# Approximate values from a learned model for possibly hypothetical materials

Crystal  Symmetry  Functional  Birefringence
RaZn2P2  #4  ML-r2SCANh, of the electrons alone, at long wavelengths  0.146
CoBi3  #204  ML-DFT-r2SCAN  0.029
Sr2Sc3Si4O15  P-1  ML-DFT-HSE06  0.229
AlOBr  #62  ML-DFT-HSE06  0.107
Na5InO4  #61  ML-r2SCAN0, of the electrons alone, at long wavelengths  0.011
RbTiO(NO3)3  #14  ML-DFT-r2SCAN  0.090
Sr2Ho7Ag7S2O21  #2  ML-DFT-r2SCAN  0.170
Ag2CdGeSe2Te2  #5  ML-r2SCAN, of the electrons alone, at long wavelengths  0.138
NaSr3SbO6  #167  ML-DFT-r2SCAN  0.021
RbGd(CS3)2  P-1  ML-DFT-HSE06  0.399
C12H16Cl2MnN2O3  #2  ML-DFT-r2SCAN  0.234
RuMoSe4  #164  ML-DFT-HSE06  1.523
CuInSnS4  #82  ML-DFT-HSE06  0.035
Cs2CoSnTe4  #70  ML-r2SCAN+rVV10 and PBEsol+U  0.548
Zn2Ti3O8  #36  ML-DFT-r2SCAN  0.198
MgNiP2S7  #5  ML-PBEsol+U  0.609
Sb2S5  #59  ML-DFT-HSE06  0.748
SeOF2  #4  ML-r2SCAN and r2SCAN+rVV10  0.099
MgPtF6  #148  ML-DFT-HSE06  0.022
CaGe2O5  #2  ML-DFT-HSE06  0.053
ZnCu2TaS4  #111  ML-DFT-HSE06  0.158
BiN  #216  ML-DFT-HSE06  0.009
Sr4SbPO  #107  ML-DFT-r2SCAN  0.076
P2S3  #11  ML-DFT-HSE06  0.543